Output of a DFT surrogate

[ML-r2SCAN+rVV10] Rb2SiF8 in C2/m: hole mass = 13.2 m_e
[ML-r2SCAN] Sb2Se3O12 in P21/c: hole mass = 5.1 m_e
[ML-r2SCAN+rVV10] PdRb2Te2 in Immm: hole mass = 0.93 m_e
[ML-r2SCAN] IrCa2S4 in Pbca: hole mass = 2.80 m_e
[ML-r2SCAN] Cs2SrSb2O7 in I4/mmm: hole mass = 3.7 m_e
[ML-r2SCAN+rVV10] Te24H26N2O14Zn2 in P-1: hole mass = 1.11 m_e
[ML-r2SCAN] Ce2Np2N7 in Fd-3m: hole mass = 4.0 m_e
[ML-r2SCAN] ThCrCaN4 in P21/m: hole mass = 2.03 m_e